Rough figures, taken from calculations and perturbed at random

Formula  Symmetry  System  Theory  Remark  Result
C-type scandium oxide  -  H(i)-V(Sc) complex  approximate DFT-HSE06  the host may rearrange around v_Sc–H_i(+1)  (+/0) defect level above the top of the valence band 1.28 eV
LiTaO3  R3c  P migration by the interstitial mechanism, rhombohedral, charge +3  approximate DFT-HSE06  -  E_mig within the (0 0 1) plane 3.17 eV
sapphire (alumina)  -  Mg(Al)-Ga(Al) complex  approximate DFT-HSE06  -  binding energy of the complex (positive if bound) for Ga(Al)^0 + Mg(Al)^+ ⇌ (Ga(Al)–Mg(Al))^+ 0.47 eV
alpha-tin monoxide  -  Y(Sn)-N(O) complex  approximate DFT-HSE06  N_O–Y_Sn(0) has rearranged away from the named sites  binding energy of the complex (positive if bound) for neutral pair from neutral constituents 0.81 eV
ordered Hf0.5Zr0.5O2  Pc  W(Hf)-La(Zr) complex, compositionally ordered alloy  approximate DFT-HSE06  some electrons of La_Zr–W_Hf(-5) may be the host's own; La_Zr–W_Hf(-5) may not be converged; some electrons of W_Hf(-4) may be the host's own  binding energy of the complex (positive if bound) for La(Zr)^- + W(Hf)^4- ⇌ (La(Zr)–W(Hf))^5- -0.11 eV
diamond cubic silicon  Fd-3m  N(i)-C(i) complex  approximate DFT-HSE06  -  (0/-) defect level above the top of the valence band 2.01 eV
c-boron nitride  -  Mg(B)-Mg(B) complex  approximate DFT-HSE06  -  binding energy of the complex (positive if bound) for neutral pair from neutral constituents 0.1 eV
monoclinic hafnium oxide  -  Si(Hf)-Mg(Hf) complex  approximate DFT-HSE06  the host may rearrange around Mg_Hf–Si_Hf(0)  binding energy of the complex (positive if bound) for neutral pair from neutral constituents 1.09 eV